A fitted model's guesses for possibly hypothetical materials.

With ML-r2SCAN meta-GGA, we obtain for BaSr8Ca18O27 (#166) an electron band mass of 0.69 m_e.
Calculations on Hg2Sb2O7 (mercury pyroantimonate) (#15) with ML-r2SCAN meta-GGA yield an electron band mass of 0.210 m_e.